P42/nmc HgI2(001) on Im-3m W(110); ML-r²SCAN+rVV10 (remark: this method failed a lab check); separation work: 1.79 J/m^2
Hf0.63Y0.37O1.81 glass; ML-r2SCAN (remark: a learned potential made the glass); static dielectric constant ε0: 19.3
orthorhombic GeTe2 in Pbcn; ML-HSE06; total (electronic + ionic) dielectric constant: 14.7
cubic In2O3(110) covered by orthorhombic perovskite NaMgF3(010); ML-r²SCAN+rVV10 (remark: this method failed a lab check); separation work: 1.29 J/m^2
scheelite-type SmAsO4; ML-HSE06 (remark: 4f levels left out); predicted VBM–CBM gap: 6.18 eV
Ge0.48Sb0.24Se0.28 glass; ML-r²SCAN+rVV10 (remark: a learned potential made the glass); Young's modulus: 40.7 GPa
TiN(001) on Li2O(111) (antifluorite structure); ML-r²SCAN+rVV10 with HSE06 band edges; n-type Schottky barrier height: 3.31 eV
tetragonal MgIn2GeN4 in I-42m, B replacing Ge (B(Ge)); ML-r²SCAN with HSE06 band edges (remark: further charges may be stable); charge-state transition level (0/-1) referenced to the VBM: 0.90 eV
Ga0.06Ge0.13Te0.81 glass; an ML model of a learned potential; specific mass: 5.45 g cm⁻³
Sn0.43Al0.39Ba0.18O1.63 glass; ML-r²SCAN with HSE06's shift (remark: a learned potential made the glass; this method failed a lab check); predicted Eg (Tauc): 3.39 eV
Zn(10-10) contact to 1L HfSe2; ML-r²SCAN+rVV10; unrelaxed W_sep: 0.43 J/m^2
LaGaO3/K0.5Na0.5NbO3 on Sr0.5Ca0.5HfO3(001); an ML model of a dielectric-dependent hybrid + SOC (remark: this method failed a lab check); Ec(K0.5Na0.5NbO3) - Ec(LaGaO3): -2.33 eV